# Properties predicted by machine learning for real and hypothetical materials (not first-principles results)

Crystal, Symmetry, Theory, Optical absorption per unit volume of a small spherical particle in water between 400 and 700 nm [μm²/μm³]
Mg4Cu2In5, P2/m, ML-r²SCAN, 7.15
Ti4GaSi, Immm, ML-r²SCAN, 14.3
TaNb2Zr, F-43m, ML-r²SCAN, 15.9
Y2Si3ZnGa4, P-4m2, ML-r²SCAN, 11.1
Mo3Rh4, I4/mmm, ML-r²SCAN, 7.34
Sc6Ru5Cu, Immm, ML-r²SCAN, 16.5
La2MgIn5, I4/mmm, ML-r²SCAN, 17.4
La4Si2Ni3Pd3, R3m, ML-r²SCAN, 16.5